crystal, space group, system, method, remark, result
Sn(100) on Mo-ended Mo2B(001) (CuAl2 structure), -, -, ML-r²SCAN+rVV10, this method failed a lab check, interfacial work of separation 3.22 J/m2
Ga24SnSi5O48, "P2/m, monoclinic", -, ML-r²SCANh, -, E_f -2.23 eV/atom
ZrO2(111) (Fm-3m)/Ge2As2Te5(0001) (P-3m1) heterojunction, -, -, ML-r²SCAN+rVV10 with HSE06 band edges, -, valence band lineup (ZrO2 measured from Ge2As2Te5) -3.02 eV
YPS, "C2/m, monoclinic", Mg(Y), ML-DD-RSH-CAM, further charges may be stable, ε(0/−1) − Ev 2.47 eV
amorphous SiO2/HfO2 with an oxide layer of 50% Ra and 50% Ca, -, -, ML-r2SCAN, a learned potential made the glass; this method failed a lab check; the HfO2 is largely crystalline, threshold voltage shift -1.065 V
Y2ScSe4, "Imma, orthorhombic", -, ML-r²SCAN+rVV10, -, modulus of rigidity 35.9 GPa
SrZr(PO4)2, "C2/c, monoclinic", -, ML-HSE06, -, ε_inf 2.85
single-layer WS2 supported on RuAl(110), -, -, ML-r²SCAN+rVV10 with HSE06 band edges, this method failed a lab check, n-type SBH 0.84 eV
HfSi2Ge10RuO28, C2/c, "(100) surface, from the bulk band edges", ML-r2SCAN, -, ionization energy 6.78 eV
SrLu2O4, Pnma, (001) surface, ML-r2SCAN, -, ionization energy 5.17 eV
LiRu2Si, "Fm-3m, cubic", -, ML-r2SCAN, -, modulus of rigidity 103 GPa
Mo2RuWNO7, "Cmmm, orthorhombic", -, ML-r²SCAN+rVV10, -, modulus of rigidity 113 GPa
CaCe2Te4, P2/m, (111) surface, ML-r2SCAN, -, surface energy 0.36 J/m2
Ac4Te3As2O12, "P2_1, monoclinic", -, ML-DD-r²SCANH with spin-orbit coupling, -, estimated E_gap 3.89 eV
RbSrAsS3, P-3, -, ML-r²SCAN+D3, -, E_f -1.34 eV/atom
Y3BeCrS7(10-10) surface, "P6_3, hexagonal", from the bulk band edges, ML-HSE06, -, ionization energy 5.12 eV
BaBi2P2O9(102) surface, "I4/mmm, tetragonal", from the bulk band edges, ML-r2SCAN, -, ionization energy 6.52 eV
LiIrZnH6, F-43m, -, ML-r²SCAN and r²SCAN+rVV10, -, ε_inf 4.74
GaScSb2, I-42d, "Ga on Sc's site, in the growth that favours it most", ML-r²SCAN+rVV10 with HSE06 band edges, further charges may be stable, ΔHf (EF = E_VBM + Eg/2) 0.21 eV
hcp lutecium, -, "neutral V(Lu), Lu-rich growth conditions", ML-r2SCAN, -, formation energy 2.11 eV
Rb6BaBr8, "Fm-3m, cubic", -, ML-r²SCAN+rVV10, -, estimated E_gap 4.98 eV
MgGa2 on O-terminated diamond(110), -, -, ML-r²SCAN with HSE06 band edges, this method failed a lab check, n-type SBH 3.80 eV
Ta8Ti3Mn8Nb3Zn2, "C2, monoclinic", -, ML-r2SCAN, -, intraband plasma frequency 1.90 eV
Ba2GaVO6, "Fm-3m, cubic", -, ML-r2SCAN, -, ε_inf 6.16